Machine-learning estimates, not calculations

| formula | method | remark | work of separation [J/m2] |
|---|---|---|---|
| CuInO2(11-20) (R-3m) on top of BeS(110) (F-43m) | surrogate r2SCAN+rVV10 | - | 1.43 |
| Rh(001) on TiSi2(111) (C54 structure) | surrogate r2SCAN+rVV10 | this method has passed no lab check, and failed one on pairs that react | 5.27 |